Output of a DFT surrogate for real and hypothetical materials (not first-principles results):

Te53Se30Si12Sb5 glass | ML-HSE06 (remark: a learned potential made the glass) | estimated band gap Eg excluding band-tail states: 1.6 eV
amorphous Sc46Si27Ta27 oxide | ML-HSE06 (remark: a learned potential made the glass) | estimated Eg (with band tails): 5.1 eV
Si0.85Ti0.15O1.66N0.23 glass | ML-HSE06 (remark: a learned potential made the glass) | estimated Eg (with band tails): 3.6 eV
Si0.68Sc0.28Ti0.04O0.99N0.58 glass | ML-r2SCAN (remark: a learned potential made the glass) | estimated Eg (with band tails): 2.6 eV
Se63As30Si7 glass | ML-r2SCAN+D3 (remark: a learned potential made the glass) | estimated band gap Eg excluding band-tail states: 1.8 eV
Al2O3-La2O3-SiO2 glass (molar ratio 67.3:25:7.7) | ML-r2SCAN (remark: a learned potential made the glass) | estimated Eg (with band tails): 4.2 eV
Y2O3-Al2O3-SiO2 glass (molar ratio 38.1:31.4:30.5) | ML-HSE06 (remark: a learned potential made the glass) | estimated Eg (with band tails): 5.4 eV
S51Si17Ge11Se11As10 glass | ML-r2SCAN+D3 (remark: a learned potential made the glass) | estimated band gap Eg excluding band-tail states: 2.3 eV